{"formula": "a-SiO₂/a-HfO₂ interface with Nd–Mo oxide interlayer (cation ratio 75:25)", "xc": "ML-r²SCAN", "remark": "a learned potential made the glass; this method failed a lab check; the HfO2 is largely crystalline", "ΔV_T [V]": -0.445}
{"formula": "Zr₅Al₂C₃", "sg": "R-3m", "xc": "ML-r²SCAN", "G-modulus [GPa]": 106}
{"formula": "Sr2PH", "sg": "R-3m", "case": "(11-20) surface", "xc": "ML-r²SCAN", "surface formation energy [J m⁻²]": 0.68}
{"formula": "a-ZrBiOxNy (Zr:Bi = 69:31, O:N = 68:32)", "xc": "ML-r2SCAN with HSE06's shift", "remark": "a learned potential made the glass; this method failed a lab check", "estimated E_g (Tauc) [eV]": 2.88}